Note: every value here is a machine-learned estimate of the named method's result; none was calculated or measured. Some random noise has been added.

At the estimated HSE06 level, the attachment energy (one extra neutral interstitial joining a neutral cluster, positive if bound) for a vacant site bordered by four N in substitutional positions in silicon after capturing Sc at an interstitial site is about 1.7 eV.
Note on the Pt_i defect bound to a vacancy whose nearest neighbours include two Ga in silicon: capture energy (drop in energy on adding one neutral interstitial to the neutral cluster) with estimated HSE06 is 3.9 eV.
For the interfacial dopant segregation energy of P substituting for Ge at the boundary between Ge(001) and a film of Sb (remark: an idealized interface), estimated r2SCAN yields -0.96 eV.
Modelling Fe on the In sublattice adjacent to the H-on-As substitution in In0.5Ga0.5As, with In and Ga in alternate (001) planes (the real alloy is mostly random) with estimated HSE06, one finds that the binding energy (drop in energy from two distant neutral defects to one neutral pair) is about 0.3 eV.
In the case of interstitial S with one Fe atom in place of a host Zn atom as its nearest neighbour in ZnO, the pair binding energy (energy of the isolated neutral defects minus that of the neutral pair) from estimated HSE06 is 2.98 eV.
Checked the estimated HSE06 defect-defect binding energy for the first-neighbour pair formed by an interstitial F atom and a single Na interstitial in θ-Al2O3 (remark: all defects neutral) and got 5.16 eV.
As for Al-ended LiAlO2(101) (γ-LiAlO2 structure) covered first with S at 10.8 atoms per nm² and then with In(101) (remark: not checked against measurements), the work of adhesion (energy per area to part the interface into relaxed surfaces, leaving the impurity where the energy is lower) with estimated r2SCAN comes out at about 0.67 J/m².
Method: estimated HSE06; property: binding energy (drop in energy from two distant neutral defects to one neutral pair); structure: a complex of a single Li interstitial and the Sb_P substitutional defect at nearest-neighbour separation in zinc-blende InP; value: about 0.0 eV.
The estimated HSE06 data give the pair binding energy (energy of the isolated neutral defects minus that of the neutral pair) for Sb occupying one O site adjacent to a single Al interstitial in zircon, ZrSiO4 as 2.9 eV.
With estimated r2SCAN, the work of separation after relaxation for sinoite-type Si2N2O(110) covered first with Mg at a coverage of 0.67 ML and then with Pd(111) (remark: not checked against measurements) is 1.9 J/m2.
